Estimates for ideal, clean interfaces

Compound & Functional & Remark & Result \\
\hline
cubic LiZn(110) on a β-Co(110) substrate & ML-r²SCAN+rVV10 & - & interface separation energy 3.11 J/m^2 \\
hexagonal cobalt(0001) on a tetragonal MnPd(110) substrate & ML-r²SCAN+rVV10 & - & interface separation energy 3.78 J/m^2 \\
cubic AuZn(100) on a cubic gallium phosphide (110) substrate & ML-r²SCAN+rVV10 & this method failed a lab check: work of separation & interface separation energy 1.54 J/m^2 \\
Pnma LaAsTe(101) on R-3m Sr2NI(11-20) & ML-r²SCAN+rVV10 & - & interface separation energy 1.08 J/m^2 \\
P63/mcm Ti5Si3(0001) on P63/mmc BaAgP(0001) & ML-r²SCAN+rVV10 & this method failed a lab check: work of separation & interface separation energy 1.72 J/m^2 \\
trigonal bismuth phosphate (10-10) on a t-HfO$_{2}$(101) substrate & ML-r²SCAN+rVV10 & - & interface separation energy 1.35 J/m^2 \\
cubic sodium bromide (100) on an orthorhombic AlO$_{2}$H(100) substrate & ML-r²SCAN+rVV10 & - & interface separation energy 0.46 J/m^2 \\
MgCu2-type ScNi$_{2}$(110) on a cubic barium stannate (110) substrate & ML-r²SCAN+rVV10 & this method failed a lab check: work of separation & interface separation energy 3.2 J/m^2 \\
chromium(110) deposited on Zr-terminated calcium zirconate (010) (orthorhombic perovskite type) & ML-r²SCAN+rVV10 & this method failed a lab check: a work of adhesion's change between two substrates & work of interfacial separation per unit area 1.91 J/m^2 \\
cubic hafnium dodecaboride (110) on a tetragonal copper gallium sulfide (110) substrate & ML-r²SCAN+rVV10 & this method failed a lab check: work of separation & interface separation energy 2.33 J/m^2 \\
cubic tetrairon nitride (110) on an orthorhombic yttrium monosilicide (111) substrate & ML-r²SCAN+rVV10 & - & interface separation energy 2.84 J/m^2 \\
hexagonal terbium(0001) on an orthorhombic yttrium fluoride (010) substrate & ML-r²SCAN+rVV10 & this method failed a lab check: work of separation & interface separation energy 0.9 J/m^2 \\